| Formula | Method | Remark | Electron barrier height [eV] |
|---|---|---|---|
| Pd(100) [Fm$\bar{3}$m] contact to Sb$_2$S$_3$(101) [Pnma], fit 2 | ML-r2SCAN+rVV10 with HSE06 band edges | this method failed a lab check | 1.03 |